These calculated values have been blurred a little, so none is exact.

The migration energy barrier along the [0 1 0] direction for Pt migration by the interstitial mechanism in Ga2O3 (C2/m, β-phase, charge +2), according to approximate DFT-HSE06, is about 1.3 eV.
The approximate DFT-HSE06 migration energy (Em) for three-dimensional transport for hafnium hopping between interstitial positions in tetragonal TiSrO3 (#140, triply positive, unpaired electrons: 1) is about 3.16 eV.
For Sb migration by the vacancy mechanism in SiC (F-43m, 3C, on Si's site, paired with a vacancy of Si, charge 0, unpaired electrons: 1), the approximate DFT-r2SCAN migration energy (Em) for three-dimensional transport is 4.9 eV.
Turning to lithium hopping between interstitial positions in tetragonal TiSrO3 (#140, singly positive), the approximate DFT-r2SCAN migration energy (Em) for three-dimensional transport amounts to about 1.00 eV.
The migration energy (Em) for three-dimensional transport obtained with approximate DFT-HSE06 for palladium hopping between interstitial positions in garnet Al5Y3O12 (#230, doubly positive) is about 1.15 eV.
